ML-DFT (r2SCAN) gives a dilute Ag solute in Al (Fm-3m) a solution energy relative to the elemental solute of 0.21 eV.